Machine-learning estimates for materials that may not exist (not simulated directly):

When In2TeMoO7 (space group No. 164) is calculated with ML-r2SCAN+U, the energy separation between the two highest valence bands is 0.211 eV.